# Approximate values from a learned model for possibly hypothetical materials

LaIr2Zn2 in P3m1
functional: ML-DFT (r2SCAN)
mean linear CTE at room temperature: 9.7 10⁻⁶/K

Ba2Mg6Ge3 in P-62m
functional: ML-r²SCAN, quasi-harmonic to first order
direction-averaged linear expansion coefficient αL(300 K) computed with the r2SCAN functional: 18.1 10⁻⁶/K

FeCoSn2 in P21
functional: ML-r²SCAN, quasi-harmonic to first order
direction-averaged linear expansion coefficient αL(300 K) computed with the r2SCAN functional: 18.0 10⁻⁶/K

YBO3 in R-3c
functional: ML-r²SCAN, quasi-harmonic to first order
direction-averaged linear expansion coefficient αL(300 K) computed with the r2SCAN functional: 2.6 10⁻⁶/K

Al3B2 in C2/m
functional: ML-DFT (r2SCAN)
mean linear CTE at room temperature: 10.8 10⁻⁶/K

NaLaO2 in I41/amd
functional: ML-DFT (r2SCAN)
mean linear CTE at room temperature: 14.5 10⁻⁶/K

Ni5Pt7 in C2/m
functional: ML-r²SCAN, quasi-harmonic to first order
direction-averaged linear expansion coefficient αL(300 K) computed with the r2SCAN functional: 10.6 10⁻⁶/K

Mg5Ge2Te2 in Cmce
functional: ML-DFT (r2SCAN)
mean linear CTE at room temperature: 17.5 10⁻⁶/K